Output of a DFT surrogate for possibly hypothetical materials

With ML-r2SCAN+U and HSE06, we obtain for LaCo2F7 (Cm) an absolute value of the hydrostatic piezoelectric modulus dh of 3.32 pC/N.
Calculations on SnGeSe2S2 (P1) with ML-r2SCAN and PBEsol+U yield an absolute value of the hydrostatic piezoelectric modulus dh of 1.82 pC/N.
With ML-r2SCAN+rVV10 and r2SCAN, we obtain for Cd3Te2S (Cc) an absolute value of the hydrostatic piezoelectric modulus dh of 0.28 pC/N.
Calculations on TiZn2SnAsP3 (Pm) with ML-r²SCAN yield an absolute value of the hydrostatic piezoelectric modulus dh of 1.42 pC/N.
With ML-r²SCAN, we obtain for Ca2OS (Cm) an absolute value of the hydrostatic piezoelectric modulus dh of 4.09 pC/N.
With ML-r²SCAN, we obtain for BaCaZnO3 (I-42m) an absolute value of the hydrostatic piezoelectric modulus dh of 0.35 pC/N.
With ML-r²SCAN, we obtain for BaSr3Ge2 (Pmc21) an absolute value of the hydrostatic piezoelectric modulus dh of 1.79 pC/N.
Calculations on TiZrIr2Sb2 (R3m) with ML-r²SCAN yield an absolute value of the hydrostatic piezoelectric modulus dh of 0.19 pC/N.
With ML-r2SCAN and HSE06, we obtain for Ba3SbO6 (P1) an absolute value of the hydrostatic piezoelectric modulus dh of 4.43 pC/N.
Calculations on LiMg2AgAs2 (I-42d) with ML-r²SCAN yield an absolute value of the hydrostatic piezoelectric modulus dh of 0.02 pC/N.
With ML-r²SCAN, we obtain for MgBeGe2P4 (I-4) an absolute value of the hydrostatic piezoelectric modulus dh of 0.01 pC/N.
Calculations on Ge4MnSe5 (I-4) with ML-r2SCAN+rVV10 and HSE06 yield an absolute value of the hydrostatic piezoelectric modulus dh of 0.48 pC/N.